# Properties predicted by machine learning for real and hypothetical materials (not calculations)

ordered LiTa0.25Nb0.75O3 (space group No. 146), palladium dopant on a tantalum site (Pd(Ta)) by an ML model of the study of a defect (r2SCAN, against HSE06's band edges, with one trapped carrier's self-interaction removed) (remark: further charges may be stable) -> defect's formation energy in mid-gap, under the growth that favours it 1.28 eV
Y2GeO5 (yttrium oxyorthogermanate) (space group No. 14), vanadium dopant on an yttrium site, defect formation energy minimized over growth conditions by ML-r2SCAN with HSE06 band edges (remark: further charges may be stable) -> formation energy with Fermi level in mid gap 1.34 eV
TlLaSiS4 (space group No. 4), interstitial sulfur (S(i)), defect formation energy minimized over growth conditions by ML-r2SCAN+rVV10 with HSE06 band edges (remark: further charges may be stable) -> formation energy with Fermi level in mid gap 0.93 eV
Mg2P2Se6 (space group R-3), Ti on Se's site, in the growth that favours it most by ML-r2SCAN+rVV10 with HSE06 band edges (remark: further charges may be stable) -> formation energy with Fermi level in mid gap 3.74 eV
Sr3(BO3)2 (strontium orthoborate) (space group No. 58), hydrogen at an interstitial site (H(i)) by an ML model of the study of a defect (r2SCAN, against HSE06's band edges) (remark: further charges may be stable) -> defect's formation energy in mid-gap, under the growth that favours it 1.41 eV
ZnSc2O4 (space group No. 227), zirconium dopant on a scandium site (Zr(Sc)), defect formation energy minimized over growth conditions by ML-r2SCAN with HSE06 band edges (remark: further charges may be stable) -> formation energy with Fermi level in mid gap -0.59 eV
C8H8O3S (space group No. 14), phosphorus dopant on a carbon site (P(C)), defect formation energy minimized over growth conditions by ML-r2SCAN with HSE06 band edges (remark: further charges may be stable) -> formation energy with Fermi level in mid gap 2.69 eV
MgAl2C2 (space group P-3m1), Mn on C's site by an ML model of the study of a defect (r2SCAN+rVV10, against HSE06's band edges) (remark: further charges may be stable) -> defect's formation energy in mid-gap, under the growth that favours it 3.23 eV